Machine-learning estimates for real and hypothetical materials (not simulated directly).

With ML-DFT-r2SCAN, we obtain for TiZn$_{11}$ (Immm) a 450 nm reflectance of 63 %. Calculations on YB$_3$Pt$_3$W$_2$ (I4$_1$md) with ML-DFT-r2SCAN yield a modulus of elasticity of 281 GPa. With ML-DFT-r2SCAN, we obtain for Ag$_2$CoGeS$_4$ (I-42m) a Curie-Weiss temperature θ$_{CW}$ of -51 K. With ML-DFT-r2SCAN, we obtain for Ti2Co5Al (I41/amd) an interband part of Im ε(ω) at a photon energy of 0.5 eV of 46. With ML-r2SCAN+SOC, we obtain for Zn$_3$Si$_5$ (P2$_1$/c) a spin-orbit-induced spin splitting in the conduction band of 0 meV. Calculations on Ca$_2$Fe$_4$NiAs$_8$O$_{29}$ (Pnna) with ML-r2SCAN+U yield a maximum phonon frequency of 971 cm^-1. Calculations on Ag$_3$MoO$_3$F$_3$ (R3) with ML-DFT-r2SCAN yield a second-order elastic constant C$_{12}$ of 74 GPa. With ML-DFT-r2SCAN, we obtain for InTa$_5$Se$_8$ (C2/m) a dip reflectivity R$_{dip}$ of 33 %. Calculations on Ba$_5$Bi$_2$Sb (Pbam) with ML-r2SCAN+rVV10 yield an interband part of Im ε(ω) at a photon energy of 1.5 eV of 5.5. With ML-DFT-r2SCAN, we obtain for NaCuGaF$_6$ (C2/c) a shear wave velocity of 2.4 km/s. Calculations on Al$_2$Si$_4$O$_{11}$ (P-1) with ML-r2SCAN+rVV10 yield a phonon contribution to the Helmholtz free energy (T = 200 K) of 95 meV/atom. With ML-DFT-r2SCAN, we obtain for La3Cu2Al2 (Immm) a lowest plasma frequency ω$_p$ of 2.3 eV. Calculations on P$_{13}$H$_{15}$N$_5$O$_2$S (P-1) with ML-r2SCAN+rVV10 shifted to the HSE06 gap yield a static electronic birefringence of 0.16. With ML-DFT-HSE06, we obtain for Al$_5$AsP$_2$Se$_3$ (P2$_1$2$_1$2) a density ρ of 3.3 g/cm^3. With ML-r2SCAN+rVV10, we obtain for Te16H28Mg2N2O22P4 (P-1) a second-order elastic constant C$_{13}$ of 16 GPa. With ML-r2SCAN+rVV10, we obtain for RbTlSiSeS2 (C2/m) a m$_{dh}$* of 3.0 mₑ. With ML-r2SCAN+U, we obtain for Ca$_2$NbSbO$_6$ (P2$_1$/m) (at 300 K) a median v$_g$ (heat carriers) of 2.9 km/s. With ML-DFT-r2SCAN, we obtain for YHf$_{16}$In$_3$N$_9$ (F222) a density ρ of 12 g/cm^3. With ML-DFT-r2SCAN, we obtain for Ca$_2$MnPt$_4$Sn$_3$ (P-4m2) a K of 100 GPa. Calculations on Sr$_2$BiInTe$_5$ (Cmc2$_1$) with ML-r2SCAN shifted to the HSE06 gap+SOC yield a static electronic birefringence of 0.3. With ML-DFT-r2SCAN, we obtain for Y$_5$Pd$_4$Ge$_6$ (Immm) an estimated E$_g$ (with SOC) of 0.0 eV. Calculations on Sr$_4$SnBiO (Cmcm) with ML-r2SCAN+rVV10 yield a 633 nm reflectance of 26 %. With ML-DFT-r2SCAN, we obtain for Ba$_6$Nb$_8$Rh$_9$O$_{40}$ (C2/m) a product of resistivity and electron mean free path along the least favourable axis of 391 ×10⁻¹⁶ Ω m². With ML-DFT-r2SCAN, we obtain for C$_{11}$H$_{12}$O$_5$ (P-1) (at 300 K) a median mean free path of heat carriers of 10 nm.